Surrogate-model predictions

Within ML-estimated r2SCAN+rVV10, LiGa (100) [Fd-3m]/Li (111) [Im-3m] is found to have a work per unit area to separate the interface into two free surfaces of 1.4 J m⁻².
P63/mmc Ti2AlC(0001) on Pm-3m TiRu(100) was studied in ML-estimated r2SCAN+rVV10, where its work per unit area to separate the interface into two free surfaces equals 5.1 J m⁻².
Within ML-estimated r2SCAN+rVV10, the Ce (001)/LiYF<sub>4</sub> (112) interface (remark: this method failed a lab check: a work of adhesion's change between two substrates) is found to have a reversible work per unit area to separate the interface into two free surfaces of 0.8 J m⁻².
LiGa (110) [Fd-3m]/Nb<sub>3</sub>Te<sub>4</sub> (10-10) [P6<sub>3</sub>/m] was studied in ML-estimated r2SCAN+rVV10, where its work per unit area to separate the interface into two free surfaces equals 1.1 J m⁻².
LaPt<sub>2</sub> (100) [Fd-3m]/CaTiO<sub>3</sub> (100) [Pnma] was studied in ML-estimated r2SCAN+rVV10 (remark: this method failed a lab check: work of separation), where its work per unit area to separate the interface into two free surfaces equals 1.3 J m⁻².
LiH (100) [Fm-3m]/Sb<sub>2</sub>Se<sub>3</sub> (101) [Pnma] was studied in ML-estimated r2SCAN+rVV10, where its work per unit area to separate the interface into two free surfaces equals 0.3 J m⁻².
P63/mmc Be(0001) on Fm-3m HfC(100) was studied in ML-estimated r2SCAN+rVV10, where its work per unit area to separate the interface into two free surfaces equals 2.1 J m⁻².
Within ML-estimated r2SCAN+rVV10, PdHg (111) [P4/mmm]/Ti<sub>2</sub>N (110) [P4<sub>2</sub>/mnm] is found to have a work per unit area to separate the interface into two free surfaces of 4.1 J m⁻².
Pnma Ni2Si(001) on R-3c InBO3(10-11) was studied in ML-estimated r2SCAN+rVV10 (remark: this method failed a lab check: work of separation), where its work per unit area to separate the interface into two free surfaces equals 1.4 J m⁻².
Within ML-estimated r2SCAN+rVV10, Fm-3m LiI(110) on P63/m Ba4Ta2O9(0001) is found to have a work per unit area to separate the interface into two free surfaces of 0.3 J m⁻².
AlN (11-20) [P6<sub>3</sub>mc]/RuAs<sub>2</sub> (010) [Pnnm] was studied in ML-estimated r2SCAN+rVV10, where its work per unit area to separate the interface into two free surfaces equals 1.6 J m⁻².
Within ML-estimated r2SCAN+rVV10, FeAs<sub>2</sub> (101) [Pnnm]/BaZnOS (010) [Cmcm] is found to have a work per unit area to separate the interface into two free surfaces of 0.7 J m⁻².
SrF<sub>2</sub> (111) [Fm-3m]/Li<sub>2</sub>Se (111) [Fm-3m] was studied in ML-estimated r2SCAN+rVV10, where its work per unit area to separate the interface into two free surfaces equals 1 J m⁻².
GaSb (110) [F-43m]/CuAlS<sub>2</sub> (110) [I-42d] was studied in ML-estimated r2SCAN+rVV10, where its work per unit area to separate the interface into two free surfaces equals 0.5 J m⁻².
Within ML-estimated r2SCAN+rVV10, the Co (0001)/Ta-terminated Ta<sub>2</sub>N (10−11) interface (remark: this method has passed no lab check, and failed one on pairs that react) is found to have a reversible work per unit area to separate the interface into two free surfaces of 4.6 J m⁻².
Within ML-estimated r2SCAN+rVV10, Gd<sub>2</sub>BiO<sub>2</sub> (101) [I4/mmm]/AgGaTe<sub>2</sub> (101) [I-42d] (remark: this method failed a lab check: work of separation) is found to have a work per unit area to separate the interface into two free surfaces of 0.8 J m⁻².
TaP (001) [I4<sub>1</sub>md]/Sn (110) [I4<sub>1</sub>/amd] was studied in ML-estimated r2SCAN+rVV10, where its work per unit area to separate the interface into two free surfaces equals 3.4 J m⁻².
Mo<sub>3</sub>Ge (110) [Pm-3n]/ScAl<sub>3</sub> (110) [Pm-3m] was studied in ML-estimated r2SCAN+rVV10, where its work per unit area to separate the interface into two free surfaces equals 4.6 J m⁻².
Within ML-estimated r2SCAN+rVV10, Im-3m Li(111) on Fm-3m Au(111) is found to have a work per unit area to separate the interface into two free surfaces of 2.5 J m⁻².
VN (100) [Fm-3m]/TaRuSb (100) [F-43m] was studied in ML-estimated r2SCAN+rVV10 (remark: this method failed a lab check: work of separation), where its work per unit area to separate the interface into two free surfaces equals 1.7 J m⁻².
Within ML-estimated r2SCAN+rVV10, Pm-3m TbHg(110) on Im-3m Na(110) is found to have a work per unit area to separate the interface into two free surfaces of 1.1 J m⁻².
CoGa<sub>3</sub> (001) [P4<sub>2</sub>/mnm]/TbHg (111) [Pm-3m] was studied in ML-estimated r2SCAN+rVV10, where its work per unit area to separate the interface into two free surfaces equals 2.7 J m⁻².
Within ML-estimated r2SCAN+rVV10, Rh<sub>2</sub>P (100) [Fm-3m]/MnAl (001) [P4/mmm] is found to have a work per unit area to separate the interface into two free surfaces of 5.6 J m⁻².
Within ML-estimated r2SCAN+rVV10, I4/mmm SrGa4(112) on Fm-3m Co2FeAl(100) is found to have a work per unit area to separate the interface into two free surfaces of 3.4 J m⁻².